All results below come from a machine-learned surrogate that estimates what the named method would give; none is a calculation or measurement. Some random noise has been added.

With ML-estimated r²SCAN, the relaxed adhesion energy (work per area to split the interface, minimized over which surface keeps the impurity) for an interface holding an amount of boron equivalent to 0.67 ML between Sn (100) and B-ended aluminium diboride-type ScB$_{2}$ (11$\bar{2}$1) (remark: not checked against measurements) is 0.9 J m⁻².
ML-estimated r²SCAN+rVV10 predicts the relaxed separation work for the Sn (100)/B-ended aluminium diboride-type ScB$_{2}$ (11$\bar{2}$1) stack with 6.7 atoms/nm² of zirconium between the layers (remark: this method has passed no lab check, and failed one on pairs that react) to be 2.57 J m⁻².
ML-estimated r²SCAN predicts the minimum segregation energy (interface minus semiconductor interior, at the most favourable site) for germanium substituting for Si located at the Si (110)/FeCo$_{2}$Si boundary (remark: an idealized interface) to be -0.1 eV.
Applied to silicon on the nitrogen site next to lithium on the boron site in hexagonal BN, ML-estimated HSE gives the binding energy Eb (energy released on pairing) for neutral defects as about 5.9 eV.
Property: relaxed work of separation (impurity left on the energetically preferred surface); system: a film of RuAl (110) on Y-ended aluminium diboride-type YB$_{2}$ (11$\bar{2}$1) with sulfur at 0.33 monolayer coverage at the interface (remark: this method has passed no lab check, and failed one on pairs that react); ML-estimated r²SCAN+rVV10 value: 1.66 J m⁻².
Turning to the (Nb_Ge + Ca_Ge) complex in zinc-blende SiGe (ordered alloy phase), the ML-estimated HSE binding energy Eb (positive if bound) for neutral pair from neutral constituents amounts to 1.75 eV.
Based on ML-estimated r²SCAN+rVV10, the relaxed film-substrate work of separation for the interface between Rh (111) and TiO$_{2}$ (110) (rutile type) containing sulfur at 3.9 atoms per nm² (remark: this method failed a lab check: a work of adhesion's change between two substrates) is estimated at 0.50 J m⁻².
Evaluating the interfacial dopant segregation energy for substitutional carbon at the plane of contact between Mo (bcc) and Si (001) (remark: an idealized interface) with ML-estimated r²SCAN gives -0.3 eV.
The ML-estimated HSE functional places the binding energy for neutral defects (positive means attraction) for a complex of a carbon atom occupying an oxygen lattice site and nitrogen at an interstitial site in beta-gallium sesquioxide at 3.82 eV.
What does ML-estimated HSE give for the complex binding energy (positive = bound) for neutral pair from neutral constituents of Sb<sub>Ge</sub>–Cr<sub>Si</sub> in zinc-blende SiGe (alloy in an ordered configuration)? 1.81 eV.
For the binding energy of the complex (positive if bound) for neutral pair from neutral constituents of the (Ru_i + Sc_Si) complex in Si, ML-estimated HSE yields 2.6 eV.
ML-estimated HSE predicts the complex binding energy (> 0 is attractive) for neutral defects for Sb on Ge's site next to interstitial Co in alpha-quartz GeO2 (P3121) to be 0.75 eV.
The entry for a single zinc interstitial held at the vacancy-dopant cluster AsV in germanium (remark: all defects neutral) records the ML-estimated HSE binding energy of the added interstitial as about 4.5 eV.
Result for selenium at the oxygen position paired with the nickel interstitial in cassiterite (SnO₂), ML-estimated HSE level, binding energy (neutral pair from neutral constituents, positive means attraction): 0.6 eV.
